Task: estimate the ML-DFT-r2SCAN result for Ti4Ga6Cu9Ag18Rh3 (Pc).
Answer: abs. cross section per particle volume (small sphere in water, 700–1350 nm) 4.10 μm²/μm³

Task: estimate the ML-DFT-r2SCAN result for LaInAu (Pmma).
Answer: abs. cross section per particle volume (small sphere in water, 700–1350 nm) 4.40 μm²/μm³

Task: estimate the ML-DFT-r2SCAN result for Ba2Pt4InSb3 (P-4m2).
Answer: abs. cross section per particle volume (small sphere in water, 700–1350 nm) 7.53 μm²/μm³

Task: estimate the ML-DFT-r2SCAN result for Tb2Co2Sn (P-3).
Answer: abs. cross section per particle volume (small sphere in water, 700–1350 nm) 5.11 μm²/μm³

Q: What does ML-DFT-r2SCAN give for Zr3TiC4 (R-3m)?
A: The abs. cross section per particle volume (small sphere in water, 700–1350 nm) is 6.16 μm²/μm³.

Q: What does ML-DFT-r2SCAN give for La2Cu3Au5 (P-4m2)?
A: The abs. cross section per particle volume (small sphere in water, 700–1350 nm) is 5.08 μm²/μm³.

Q: What does ML-DFT-r2SCAN give for Ca5YZn6 (Immm)?
A: The abs. cross section per particle volume (small sphere in water, 700–1350 nm) is 8.00 μm²/μm³.

Q: What does ML-DFT-r2SCAN give for Sr6HgPt (R-3)?
A: The abs. cross section per particle volume (small sphere in water, 700–1350 nm) is 7.48 μm²/μm³.

Q: What does ML-r2SCAN+rVV10 give for LaIn2CaS4 (P2/m)?
A: The abs. cross section per particle volume (small sphere in water, 700–1350 nm) is 6.72 μm²/μm³.

Task: estimate the ML-DFT-r2SCAN result for Pb6AuZn (Amm2).
Answer: abs. cross section per particle volume (small sphere in water, 700–1350 nm) 2.39 μm²/μm³

Task: estimate the ML-DFT-r2SCAN result for YAgZn4 (Cccm).
Answer: abs. cross section per particle volume (small sphere in water, 700–1350 nm) 3.87 μm²/μm³

Q: What does ML-DFT-r2SCAN give for Ti3CrO (C2/m)?
A: The abs. cross section per particle volume (small sphere in water, 700–1350 nm) is 4.17 μm²/μm³.